Machine-learning estimates, not calculations

We ran ML-predicted r2SCAN+rVV10 on a β-Co (100)/monoclinic TaAs2 (10-1) stack and found that its work of interfacial separation is 2.62 J/m^2.
We ran ML-predicted r2SCAN+rVV10 on a hexagonal MgTe (10-10)/t-HfO2 (001) stack and found that its work of interfacial separation is 0.69 J/m^2.
We ran ML-predicted r2SCAN+rVV10 on a tetragonal MnF2 (100)/tetragonal RbAgO (110) stack and found that its work of interfacial separation is 0.49 J/m^2.
We ran ML-predicted r2SCAN+rVV10 on Ga(010) on ZrO2(100) (polar orthorhombic hafnia structure) (remark: this method failed a lab check: a work of adhesion's change between two substrates) and found that its work of separation (WoS) is 0.9 J/m^2.